Machine-learning estimates, not calculations

wurtzite ZnO (P63mc), Mg on Zn's site next to N on O's site by surrogate hybrid DFT (HSE06) (remark: shallow levels aren't counted) => (3+/0) thermodynamic transition level above the valence band edge 0.45 eV
m-zirconium(IV) oxide, C replacing O complexed with a vanadium interstitial defect by estimated hybrid DFT (HSE06) (remark: shallow levels aren't counted) => (0/1-) thermodynamic transition level above the valence band edge 3.78 eV
h-boron nitride, B-on-N antisite complexed with In replacing B by ML-predicted hybrid DFT (HSE06) (remark: shallow levels aren't counted) => (1-/2-) thermodynamic transition level above the valence band edge 4.52 eV
4H-carborundum (P63mc, no. 186), B replacing Si complexed with Cl replacing Si by surrogate hybrid DFT (HSE06) (remark: shallow levels aren't counted) => (2+/1+) thermodynamic transition level above the valence band edge 1.28 eV
aluminium nitride, Hf replacing Al complexed with a Na interstitial defect by ML-predicted hybrid DFT (HSE06) (remark: shallow levels aren't counted) => (0/1-) thermodynamic transition level above the valence band edge 5.33 eV
rutile SnO2 (P42/mnm), Al on Sn's site next to Cu on Sn's site by ML-estimated hybrid DFT (HSE06) (remark: shallow levels aren't counted) => (3-/4-) thermodynamic transition level above the valence band edge 2.82 eV
zirconium(IV) silicate (I41/amd, no. 141), Al replacing Si complexed with Ta replacing Si by surrogate hybrid DFT (HSE06) (remark: shallow levels aren't counted) => (1-/2-) thermodynamic transition level above the valence band edge 5.85 eV
c-diindium trioxide, Be replacing In complexed with Mg replacing In by ML-predicted hybrid DFT (HSE06) (remark: shallow levels aren't counted) => (1-/2-) thermodynamic transition level above the valence band edge 1.68 eV
2H-tungsten(IV) sulfide, As replacing S complexed with Cu replacing W by ML-estimated hybrid DFT (HSE06) (remark: shallow levels aren't counted) => (1+/0) thermodynamic transition level above the valence band edge 0.09 eV
diamond cubic Si (Fd-3m), vacancy of Si next to interstitial Co by surrogate hybrid DFT (HSE06) (remark: shallow levels aren't counted) => (0/1-) thermodynamic transition level above the valence band edge 0.68 eV
alpha-quartz SiO2 (P3221), Be on Si's site next to Ga on O's site by estimated hybrid DFT (HSE06) (remark: shallow levels aren't counted) => (1-/2-) thermodynamic transition level above the valence band edge 6.51 eV
β-trisilicon tetranitride (P63/m, no. 176), Ga replacing Si complexed with a N-on-Si antisite by surrogate hybrid DFT (HSE06) (remark: shallow levels aren't counted) => (1+/0) thermodynamic transition level above the valence band edge 0.64 eV
hexagonal lanthanum sesquioxide (P-3m1, no. 164), C replacing La complexed with Ni replacing La by ML-estimated hybrid DFT (HSE06) (remark: shallow levels aren't counted) => (0/1-) thermodynamic transition level above the valence band edge 3.97 eV
2H-moly disulfide, B replacing Mo complexed with Y replacing Mo by ML-predicted hybrid DFT (HSE06) (remark: shallow levels aren't counted) => (1-/2-) thermodynamic transition level above the valence band edge 0.64 eV
ferroelectric orthorhombic hafnium(IV) oxide, S replacing O complexed with W replacing Hf by ML-estimated hybrid DFT (HSE06) (remark: shallow levels aren't counted) => (1-/2-) thermodynamic transition level above the valence band edge 4.97 eV
rhombohedral lanthanum aluminium oxide, C replacing Al complexed with Sb replacing La by estimated hybrid DFT (HSE06) (remark: shallow levels aren't counted) => (1+/1-) thermodynamic transition level above the valence band edge 4.4 eV
zinc monoselenide, Sn replacing Zn complexed with a Cl interstitial defect by surrogate hybrid DFT (HSE06) (remark: shallow levels aren't counted) => (1+/1-) thermodynamic transition level above the valence band edge 1.94 eV
magnesium monoxide, Zn replacing Mg complexed with a N interstitial defect by ML-estimated hybrid DFT (HSE06) (remark: shallow levels aren't counted) => (3+/2+) thermodynamic transition level above the valence band edge 0.48 eV
C (Fd-3m), interstitial C next to interstitial vanadium (V, which isn't a vacancy) by ML-hybrid DFT (HSE06) (remark: shallow levels aren't counted) => (1+/0) thermodynamic transition level above the valence band edge 2.84 eV
indium monophosphide, Na replacing In complexed with Si replacing P by ML-hybrid DFT (HSE06) (remark: shallow levels aren't counted) => (0/1-) thermodynamic transition level above the valence band edge 0.28 eV
CaF2 (Fm-3m), P on F's site next to a vacancy of F by estimated hybrid DFT (HSE06) (remark: shallow levels aren't counted) => (1-/2-) thermodynamic transition level above the valence band edge 9.21 eV
HfZrO4 (Pc), Zn on Hf's site next to interstitial O, an ordered alloy by estimated hybrid DFT (HSE06) (remark: shallow levels aren't counted) => (2+/0) thermodynamic transition level above the valence band edge 0.92 eV
theta-aluminum(III) oxide, Si replacing Al complexed with Zn replacing Al by ML-hybrid DFT (HSE06) (remark: shallow levels aren't counted) => (1+/0) thermodynamic transition level above the valence band edge 0.47 eV
zinc blende Si0.5Ge0.5, O replacing Si complexed with a Si-site vacancy, an ordered alloy by estimated hybrid DFT (HSE06) (remark: shallow levels aren't counted) => (1-/2-) thermodynamic transition level above the valence band edge 0.96 eV
diamond-cubic Ge (Fd-3m), As on Ge's site next to interstitial Cr by ML-predicted hybrid DFT (HSE06) (remark: shallow levels aren't counted) => (2+/1+) thermodynamic transition level above the valence band edge 0.3 eV
gallium mononitride, Hf replacing Ga complexed with a Ga-site vacancy by surrogate hybrid DFT (HSE06) (remark: shallow levels aren't counted) => (1+/0) thermodynamic transition level above the valence band edge 0.79 eV
beta-gallium sesquioxide, C replacing Ga complexed with P replacing O by ML-hybrid DFT (HSE06) (remark: shallow levels aren't counted) => (2+/0) thermodynamic transition level above the valence band edge 2.31 eV
tetragonal SrTiO3 (I4/mcm), C on Sr's site next to P on O's site by ML-predicted hybrid DFT (HSE06) (remark: shallow levels aren't counted) => (7+/5+) thermodynamic transition level above the valence band edge 1.62 eV
cubic scandium sesquioxide, P replacing O complexed with Ti replacing Sc by estimated hybrid DFT (HSE06) (remark: shallow levels aren't counted) => (2+/0) thermodynamic transition level above the valence band edge 2.38 eV
alpha-tin(II) oxide (P4/nmm, no. 129), P replacing Sn complexed with a Cu interstitial defect by ML-predicted hybrid DFT (HSE06) (remark: shallow levels aren't counted) => (2+/0) thermodynamic transition level above the valence band edge 0.16 eV
α-quartz germanium(IV) oxide (P3121, no. 152), S replacing O complexed with Sc replacing Ge by ML-estimated hybrid DFT (HSE06) (remark: shallow levels aren't counted) => (1+/0) thermodynamic transition level above the valence band edge 2.31 eV
cadmium(II) telluride, O replacing Te complexed with Ti replacing Cd by ML-hybrid DFT (HSE06) (remark: shallow levels aren't counted) => (1+/0) thermodynamic transition level above the valence band edge 0.74 eV